ML estimates for real and hypothetical materials:

Crystal  Space group  Case  Theory  Remark  Result
rhombohedral MoS₂(0001)/hexagonal CuAlO₂(101̄0) interface  -  -  ML-r2SCAN+rVV10  this method failed a lab check  work of interfacial separation 0.41 J/m2
Cu2ZrO4  P-1  -  ML-r²SCAN  -  enthalpy of formation -1.94 eV/atom
monoclinic HgCu₂GeTe₃S  Cm  substitutional aluminum impurity at the germanium site  ML-r2SCAN+rVV10 with HSE06 band edges  further charges may be stable  E(0/-) - E_VBM 0.02 eV
tetragonal TlAu₄Sr₂Ge₃  P4̄m2  -  ML-r²SCAN  -  enthalpy of formation -0.47 eV/atom
triclinic GaZn₆Mg₂Li₂  P1  -  ML-GGA-PBEsol  -  shear modulus G 30.4 GPa
Sn₃Ba on top of Al₂O₃  -  -  ML-r²SCAN  a learned potential made the glass  rigid work of separation 1.09 J/m2
triclinic BiIn₃Se₆  P1̄  -  ML-DD-r2SCANH with spin-orbit coupling  -  estimated band gap 1.52 eV
monoclinic Ga₂Nd₄O₉  P2₁/c  substitutional yttrium impurity at the neodymium site  ML-HSE  further charges may be stable; 4f levels left out  E(+/0) - E_VBM 0.76 eV
monoclinic Pd₃Mg₂O₈  C2/m  at 300 K  ML-r²SCAN  -  lattice thermal conductivity κ_pure of isotopically pure material 24.5 W m⁻¹ K⁻¹
monoclinic GeTaO₄  C2/m  -  ML-r²SCAN  -  effective mass of electrons 1.60 m_0
tetragonal GaAu₄Sr₂Ge₃(112) surface  P4̄m2  -  ML-r²SCAN  -  work function φ 3.84 eV
Sr2Pd2Ga  C2/c  (100) surface  ML-r2SCAN+rVV10  -  work function φ 2.72 eV